non-crystalline HfSiMgOx (Hf:Si:Mg = 38:35:27); ML-r2SCAN+rVV10 (remark: a learned potential made the glass); mass per unit volume 5.53 g/cm^3